Surrogate-model predictions

crystal  theory  remark  result
F-43m CdTe(110) on F-43m VFeSb(110)  estimated r2SCAN+rVV10  -  work of interfacial separation 1.28 J m-2
R-3m Y2C(10-14) on I4/m Zr5Te4(100)  estimated r2SCAN+rVV10  -  work of interfacial separation 0.96 J m-2
Nb (110)/Y$_2$O$_3$ (110) (bixbyite structure)  estimated r2SCAN+rVV10  this method failed a lab check: a work of adhesion's change between two substrates  work of separation (WoS) 1.67 J m-2
orthorhombic CaAg (001) on top of orthorhombic Ru$_5$Si$_3$ (110)  estimated r2SCAN+rVV10  -  work of interfacial separation 2.76 J m-2
Pnnm FeSe2(101) on C2/c BiVO4(010)  estimated r2SCAN+rVV10  -  work of interfacial separation 0.39 J m-2
Pm-3m VRh3(100) on P63mc PbI2(0001)  estimated r2SCAN+rVV10  this method failed a lab check: work of separation  work of interfacial separation 1.36 J m-2
orthorhombic LaYO$_3$ (110) on top of tetragonal MgSiAs$_2$ (100)  estimated r2SCAN+rVV10  -  work of interfacial separation 1.99 J m-2
cubic RuSi (110) on top of cubic Rb$_2$O (110)  estimated r2SCAN+rVV10  -  work of interfacial separation 2.03 J m-2
bcc Cs (110) on top of tetragonal Hf$_3$Ge$_2$ (110)  estimated r2SCAN+rVV10  -  work of interfacial separation 0.91 J m-2
Fm-3m NiSi2(110) on I4/mmm VNi3(101)  estimated r2SCAN+rVV10  -  work of interfacial separation 4.24 J m-2
tetragonal Hf$_5$Te$_4$ (100) on top of rhombohedral GeSb$_2$Te$_4$ (0001)  estimated r2SCAN+rVV10  this method failed a lab check: work of separation  work of interfacial separation 0.41 J m-2
Fd-3m C(111) on I4/mmm Ba2ZrO4(001)  estimated r2SCAN+rVV10  -  work of interfacial separation 0.24 J m-2
Pm-3m SmRh(110) on Fm-3m K2SnCl6(110)  estimated r2SCAN+rVV10  this method failed a lab check: work of separation  work of interfacial separation 1.57 J m-2
La (111)/C (0001) (graphite structure)  estimated r2SCAN+rVV10  this method failed its lab check  work of separation (WoS) 0.82 J m-2
P63/mmc Ti2GaC(0001) on F-43m ZnTe(110)  estimated r2SCAN+rVV10  this method failed a lab check: work of separation  work of interfacial separation 2.41 J m-2
Fdd2 Ba3P4(100) on P-3m1 SnS2(0001)  estimated r2SCAN+rVV10  -  work of interfacial separation 0.61 J m-2